Estimated by a model fitted to DFT

{"formula": "monoclinic ZrO2", "case": "Sn-on-Zr substitution and a single O interstitial side by side", "xc": "surrogate HSE06", "binding energy of the pair in charge state -4 [eV]": -0.2}
{"formula": "β-Ga2O3", "case": "Sr on Ga's site next to interstitial H", "xc": "estimated HSE06", "charge-neutral pair binding energy [eV]": 4.04}
{"formula": "beta-Si3N4", "sg": "P63/m", "case": "B_Si substitution next to substitutional carbon on the silicon sublattice", "xc": "ML-HSE06", "Fermi-level-dependent binding energy at the conduction band's bottom [eV]": -1.35}
{"formula": "4H-SiC", "case": "Mg on the Si sublattice and substitutional Nb on the Si site on neighbouring sites", "xc": "ML-predicted HSE06", "energy gain upon Mg_Si(0) + Nb_Si(+1) → Mg_Si–Nb_Si(+1) [eV]": 0.43}
{"formula": "diamond", "case": "N on C's site next to interstitial Fe", "xc": "ML-predicted HSE06", "complex binding energy for total charge +1 [eV]": 2.27}
{"formula": "silicon", "case": "F interstitial next to an extra Na atom between lattice sites", "xc": "ML-estimated HSE06", "binding energy (positive if they attract) (F_i(-1) + Na_i(+1) → F_i–Na_i(0)) [eV]": 0.82}
{"formula": "monoclinic HfO2", "case": "complex of a niobium atom occupying a hafnium site and tungsten substituting for hafnium", "xc": "estimated HSE06", "energy lowering upon pairing, Nb_Hf(+1) + W_Hf(+2) → Nb_Hf–W_Hf(+3) [eV]": -0.23}
{"formula": "bixbyite In2O3", "case": "vacancy on the indium site beside zinc on the indium site", "xc": "surrogate HSE06", "complex binding energy, Zn_In(+1) + v_In(+1) → Zn_In–v_In(+2) [eV]": 1.36}